ML-r²SCANh gives Ba9Sn3Br2Cl4 (Cm, #8) a predicted E_g of 0.7 eV. ML-r²SCAN+rVV10 predicts that C4H12F2Ga2Zr2O8P2 (P-1, #2) has a bulk modulus B of 29 GPa. ML-r2SCAN predicts that the Ra_Ga–Ga_Ra double antisite in RaGa4O7 (P6_3/m, #176) (charge: 0) has a formation energy of a pair of neighbouring anti-site defects of 6.7 eV. ML-HSE06 predicts that RhTiSbO6 (P312, #149) has a predicted E_g of 2.7 eV.